Estimated by a model fitted to DFT

estimated HSE predicts that the La_Hf–Sn_Hf complex in ferroelectric orthorhombic hafnium(IV) oxide has a binding energy E_b (positive = bound) for Fermi level at the host's own trapped hole's level of 0.23 eV.